Surrogate-model predictions

* diamond-cubic germanium, migration of the nickel interstitial, charge state +2: ML-HSE06 migration barrier 0.51 eV
* C (Fd-3m), Au migration by the interstitial mechanism, diamond-cubic, charge 0: ML-estimated HSE06 migration barrier 5.12 eV
* ordered zinc-blende In0.5Ga0.5As, migration of the F_{As}–V_{As} pair, charge state +3: ML-predicted HSE06 migration barrier 2.26 eV
* bixbyite yttrium(III) oxide, migration of the nickel interstitial, charge state +1: ML-predicted r2SCAN migration barrier 0.87 eV
* orthorhombic yttrium trifluoride, migration of the nitrogen interstitial, charge state -1: ML-r2SCAN migration barrier 0.81 eV
* zinc-blende ZnTe, migration of the hafnium interstitial, charge state 0: ML-predicted r2SCAN migration barrier 1.36 eV
* TiO2 (I41/amd), Fe migration by the interstitial mechanism, anatase, charge +2: ML-r2SCAN migration barrier 0.79 eV
* rock-salt magnesia, migration of the scandium interstitial, charge state +1: estimated r2SCAN migration barrier 1.05 eV
* HfO2 (Pca21), Ni migration by the vacancy mechanism, polar orthorhombic, on Hf's site, paired with a vacancy of Hf, charge +2: ML-r2SCAN migration barrier 3.04 eV
* AlAs (F-43m), O migration by the vacancy mechanism, zinc-blende, on As's site, paired with a vacancy of As, charge -2: ML-predicted r2SCAN migration barrier 2.69 eV
* zircon-type hafnium orthosilicate, migration of the sulfur interstitial, charge state 0: surrogate HSE06 migration barrier 0.46 eV
* ZrSiO4 (I41/amd), Sb migration by the interstitial mechanism, zircon-type, charge +3: estimated r2SCAN migration barrier 0.99 eV
* α-quartz silicon dioxide, migration of the bromine interstitial, charge state -1: ML-r2SCAN migration barrier 0.26 eV
* Si2N2O (Cmc21), Y migration by the interstitial mechanism, orthorhombic, charge +3: ML-predicted r2SCAN migration barrier 1.23 eV
* β-gallia, migration of the Cd_{Ga}–V_{Ga} pair, charge state -4: ML-r2SCAN migration barrier 2.09 eV
* Y3Al5O12 (Ia-3d), Cr migration by the interstitial mechanism, garnet, charge +3: ML-estimated r2SCAN migration barrier 1.18 eV
* 3C-carborundum, migration of the O_{Si}–V_{Si} pair, charge state 0: surrogate r2SCAN migration barrier 6.41 eV
* rhombohedral lanthanum aluminum oxide, migration of the zirconium interstitial, charge state +4: ML-predicted r2SCAN migration barrier 2.87 eV
* θ-aluminium oxide, migration of the As_{O}–V_{O} pair, charge state -1: surrogate HSE06 migration barrier 4.32 eV
* zinc-blende gallium(III) phosphide, migration of the arsenic interstitial, charge state +1: surrogate HSE06 migration barrier 0.65 eV
* wurtzite gallium(III) nitride, migration of the ruthenium interstitial, charge state +3: estimated HSE06 migration barrier 1.86 eV
* LiTaO3 (R3c), N migration by the vacancy mechanism, rhombohedral, on O's site, paired with a vacancy of O, charge -1: surrogate r2SCAN migration barrier 3.36 eV
* α-quartz germanium oxide, migration of the tellurium interstitial, charge state +2: ML-r2SCAN migration barrier 0.84 eV
* Si (Fd-3m), Ga migration by the vacancy mechanism, diamond-cubic, on Si's site, paired with a vacancy of Si, charge +1: ML-predicted HSE06 migration barrier 1.49 eV
* TiSi2 (Fddd), B migration by the vacancy mechanism, C54, on Ti's site, paired with a vacancy of Ti: estimated r2SCAN migration barrier 3.21 eV
* monoclinic zirconium oxide, migration of the Fe_{Zr}–V_{Zr} pair, charge state -3: ML-estimated HSE06 migration barrier 2.74 eV
* Sc2O3 (Ia-3), S migration by the vacancy mechanism, bixbyite, on O's site, paired with a vacancy of O, charge +2: surrogate HSE06 migration barrier 1.87 eV
* wurtzite aluminium nitride, migration of the Se_{N}–V_{N} pair, charge state +2: estimated r2SCAN migration barrier 4.73 eV
* zinc-blende ZnSe, migration of the Re_{Zn}–V_{Zn} pair, charge state -2: ML-r2SCAN migration barrier 1.72 eV
* ZnO (P63mc), As migration by the interstitial mechanism, wurtzite, charge +5: estimated HSE06 migration barrier 1.81 eV
* zinc-blende gallium(III) arsenide, migration of the carbon interstitial, charge state +2: estimated r2SCAN migration barrier 1 eV
* fluorite-type cobalt disilicide, migration of the F_{Si}–V_{Si} pair: ML-r2SCAN migration barrier 2.07 eV